Estimated by a model fitted to DFT

| Formula | Theory | Remark | Work of separation [J/m²] |
|---|---|---|---|
| P63/mcm Sc5Ge3(0001) on Fm-3m Rh(110) | ML-r2SCAN+rVV10 | - | 5 |
| CuS(0001) (P63/mmc) grown on Si(111) (Fd-3m) | ML-r2SCAN+rVV10 | this method failed a lab check: work of separation | 2.5 |
| RuAl(110) (Pm-3m) grown on CrN(100) (Fm-3m) | ML-r2SCAN+rVV10 | this method failed a lab check: work of separation | 2.7 |
| FeAl6(100) (Cmcm) grown on Th(100) (Fm-3m) | ML-r2SCAN+rVV10 | - | 2.7 |